Estimates from a network trained on simulations for real and hypothetical materials (not calculations)

With an ML model of a learned potential, we obtain for amorphous Al0.37La0.38Si0.25O1.625 a volumetric mass density of 4.3 g cm⁻³. With ML-r2SCAN+rVV10 with HSE06 band edges, we obtain for orthorhombic MgGeN2 (010) on orthorhombic Sc2Se3 (001) a VBM of MgGeN2 relative to Sc2Se3 of -1.3 eV.